Estimates only: a machine-learned model predicted what each named method would give, and no value below is a calculation or measurement. Some random noise has been added.

Based on ML-estimated DFT-HSE06, the binding energy (positive if they attract) (between neutral defects) for a Br atom occupying an O lattice site neighboring a Mn interstitial in anatase titanium dioxide (No. 141) is estimated at -0.2 eV.
What does ML-estimated DFT-HSE06 give for the binding energy of the complex (positive means attraction) for neutral defects of a Fe interstitial neighboring Sn at a substitutional site in Ge (germanium)? 0.12 eV.
ML-estimated DFT-r2SCAN predicts the segregation energy (minimum dopant energy over interface sites minus its energy within the semiconductor) for an extra B atom between lattice sites at the boundary between Si(110) and a film of Mo (bcc) (remark: an idealized interface) to be -3.6 eV.
Note that the ML-estimated DFT-HSE06 pairing energy for neutral pair from neutral constituents (> 0 is attractive) for a complex of a H atom occupying an O lattice site and C at an interstitial site in rock-salt MgO is 4.8 eV.
Going by ML-estimated DFT-HSE06, the E_b (neutral defects, energy released on pairing) for Cu substituting for Si paired with Ga substituting for Ge in zincblende SiGe (atomically ordered alloy) should be 0.2 eV.
Going by ML-estimated DFT-r2SCAN, the energy of segregation (dopant at the optimal interface site minus dopant in the semiconductor) for a substitutional Be atom at the buried interface of Au2Ga (relaxed from COD 1510410)-covered Si(100) (remark: an idealized interface) should be -1.2 eV.
The table lists the ML-estimated DFT-r2SCAN energy of segregation (dopant at the optimal interface site minus dopant in the semiconductor) for the B-on-Si substitution at the junction of a-Si0.6Ca0.4O1.16N0.29 and SiGe(100) (remark: an idealized interface; a learned potential made the glass) as about -0.3 eV.
ML-estimated DFT-r2SCAN predicts the best-site segregation energy for the Nb interstitial at the Zr5Ge3/SiGe(110) interface (remark: an idealized interface) to be -2.18 eV.
Here the E_b (energy cost of separating the pair) for neutral pair from neutral constituents for a defect pair of ruthenium on the cerium site and strontium on the cerium site in ceria (CeO2) (#225) is given by ML-estimated DFT-HSE06 as 0.7 eV.
This section concerns TiN(001) bonded to α-cristobalite-structured SiO2(001) with an amount of N equivalent to 1/2 ML in between (remark: not checked against measurements), whose interfacial work of separation (both surfaces relaxed, impurity retained by the one that binds it more strongly) in ML-estimated DFT-r2SCAN is 0.1 J m⁻².
Modelling a defect pair of an interstitial fluorine atom and a cerium vacancy (F_i–V_Ce) in ceria (CeO2) (Fm-3m, no. 225) with ML-estimated DFT-HSE06, one finds that the association energy (neutral defects, positive means attraction) is -0.2 eV.
The entry for P on O's site next to interstitial Sc in HfO2 (Pca21) records the ML-estimated DFT-HSE06 binding energy Eb (neutral defects, positive = bound) as about 4.0 eV.
For the Ru interstitial at the buried interface of Nb3Sn-covered Si(110) (remark: an idealized interface), the segregation energy per dopant atom at the ML-estimated DFT-r2SCAN level of theory is about -3.85 eV.
